Predictions of a model fitted to DFT for real and hypothetical materials (not first-principles results)

With ML-r2SCAN, we obtain for rhombohedral Rb2HfTe3O12 (No. 166) an electron mass (along c) of 0.42 m_e. With ML-r2SCAN+rVV10, we obtain for monoclinic Sn8Nb7O24(AsO4) (No. 8) an electron mass (along c) of 3.0 m_e. With ML-r2SCAN, we obtain for tetragonal Mg2ZnSi2O7 (No. 117) an electron mass (along c) of 0.48 m_e. With ML-r2SCAN, we obtain for BaHf(PO4)2 (P-3m1) an electron mass (along c) of 2.45 m_e. With ML-r2SCAN+rVV10, we obtain for triclinic ScSnSbS5 (No. 2) an electron mass (along c) of 0.80 m_e. With ML-r2SCAN, we obtain for orthorhombic BaYO(BO3) (No. 51) an electron mass (along c) of 0.76 m_e. With ML-r2SCAN+rVV10, we obtain for FrRb2Mg2Br5F2 (P4/mmm) an electron mass (along c) of 0.41 m_e. Calculations on monoclinic Mo3Se5Cl7 (No. 11) with ML-r2SCAN+rVV10 yield an electron mass (along c) of 3.5 m_e. Calculations on monoclinic C6H16Li2Cl4N2 (No. 14) with ML-r2SCAN+rVV10 yield an electron mass (along c) of 1.40 m_e. With ML-r2SCAN+rVV10, we obtain for orthorhombic RbHo3Te5 (rubidium holmium telluride) (No. 62) an electron mass (along c) of 1.00 m_e. Calculations on monoclinic Cs7NaMg2Sc2P6 (No. 11) with ML-r2SCAN+rVV10 yield an electron mass (along c) of 0.89 m_e. Calculations on orthorhombic NaOCP (No. 63) with ML-r2SCAN yield an electron mass (along c) of 0.74 m_e. Calculations on orthorhombic Ga2Al3Ge10P5 (No. 25) with ML-r2SCAN yield an electron mass (along c) of 0.46 m_e. Calculations on YNbIr2Sb2 (Pmn21) with ML-r2SCAN yield an electron mass (along c) of 0.63 m_e. With ML-r2SCAN, we obtain for triclinic LiHfSc2Ag3S7 (No. 2) an electron mass (along c) of 1.16 m_e. With ML-r2SCAN, we obtain for orthorhombic GaAs2HS17 (No. 21) an electron mass (along c) of 1.45 m_e. Calculations on trigonal PbF2 (lead fluoride) (No. 152) with ML-r2SCAN yield an electron mass (along c) of 0.84 m_e. Calculations on CsMnAlF6 (Imma) with ML-r2SCAN yield an electron mass (along c) of 0.56 m_e. With ML-r2SCAN+rVV10, we obtain for orthorhombic K3PbBr5 (potassium lead bromide) (No. 54) an electron mass (along c) of 2.34 m_e. Calculations on orthorhombic ordered Hg0.25Mg0.75O (No. 31) with ML-r2SCAN yield an electron mass (along c) of 0.32 m_e. Calculations on tetragonal Zn2SiTe4 (No. 82) with ML-r2SCAN+rVV10 yield an electron mass (along c) of 0.46 m_e. With ML-r2SCAN+rVV10, we obtain for orthorhombic Si2H5ClZn (No. 61) an electron mass (along c) of 1.03 m_e. With ML-r2SCAN, we obtain for C14H7ClN4O5 (P-1) an electron mass (along c) of 6.0 m_e. Calculations on LuY3As4O16 (C222) with ML-r2SCAN yield an electron mass (along c) of 0.51 m_e. With ML-r2SCAN, we obtain for triclinic AuZrCl6 (gold zirconium chloride) (No. 2) an electron mass (along c) of 6.5 m_e. With ML-r2SCAN+rVV10, we obtain for Ca3TlV3S2O18 (P21/c) an electron mass (along c) of 7.8 m_e. Calculations on orthorhombic CsAuP (cesium gold phosphide) (No. 64) with ML-r2SCAN+rVV10 yield an electron mass (along c) of 0.51 m_e. Calculations on hexagonal Rb2RhAgH6 (rubidium rhodium silver hydride) (No. 193) with ML-r2SCAN yield an electron mass (along c) of 0.42 m_e. With ML-r2SCAN+rVV10, we obtain for triclinic KPuIn2Cl6 (potassium plutonium indium chloride) (No. 2) an electron mass (along c) of 18.2 m_e. Calculations on C12H24CuN10O8 (P-1) with ML-r2SCAN+rVV10 yield an electron mass (along c) of 11.4 m_e. Calculations on hexagonal Sc3TiSiS7 (No. 173) with ML-r2SCAN yield an electron mass (along c) of 0.78 m_e. Calculations on triclinic Sc2Al2CrCuCl16 (No. 2) with ML-r2SCAN+U+rVV10 yield an electron mass (along c) of 11.5 m_e.